# ML estimates for real and hypothetical materials (not calculations)

When nitrogen substituting for selenium in Ag₂BeGeSe₄ (space group I-4, No. 82) is calculated with ML-r²SCAN+rVV10 with HSE06 band edges (remark: further charges may be stable), the ε(0/-1) − E_v is 0.1 eV.
We ran ML-r²SCAN+rVV10 on F-43m DyNiSb(100) on Pa-3 RuTe2(100) (remark: this method failed a lab check) and found that its work of separation W_sep is 1.8 J m-2.
When a-B₂O₃-SiO₂-BaO (molar ratio 72.4:19:8.6) is calculated with ML-r2SCAN meta-GGA (remark: a learned potential made the glass), the low-frequency dielectric constant is 4.3.
When a SrTiO₃/CaGe₀.₅Sn₀.₅O₃ heterostructure, coherently strained to (001)-oriented Sr₀.₅Pb₀.₅TiO₃ is calculated with an ML model of a dielectric-dependent hybrid + spin-orbit coupling (remark: this method failed a lab check), the conduction-band edge of CaSn₀.₅Ge₀.₅O₃ above that of SrTiO₃ is 0.3 eV.
When Ba₃Na₃H₁₆Rh₃ (space group C2/m, No. 12) is calculated with ML-r2SCAN meta-GGA, the electronic contribution to the dielectric constant from r2SCAN is 4.8.
We ran ML-r²SCAN+U on MgV₅O₁₀ (space group P-1, No. 2) and found that its shear modulus is 74 GPa.
When InSi (space group Fm-3m, No. 225) is calculated with ML-r2SCAN meta-GGA (remark: without LO-TO splitting), the ω_max(Γ) is 246 cm⁻¹.
When (SF3)(BF4) (space group P63mc) is calculated with ML-r²SCAN+rVV10, the electron effective mass m* is 6 m_e.
When H-terminated diamond (001) with a Pd₃B overlayer is calculated with ML-r2SCAN meta-GGA, the interfacial energy per unit area (γ_int) is 1.6 J m-2.
When La₅Sb₂Te (space group P4/mmm, No. 123) is calculated with ML-r2SCAN meta-GGA, the predicted band gap E_g is 0.0 eV.
When Tl3V on amorphous HfO2 is calculated with ML-r2SCAN meta-GGA (remark: a learned potential made the glass), the unrelaxed work of adhesion is 0.5 J m-2.
When Ra₂MnWO₆ (space group I4/mmm, No. 139) is calculated with ML-r²SCAN+U, the electron effective mass m* is 1.5 m_e.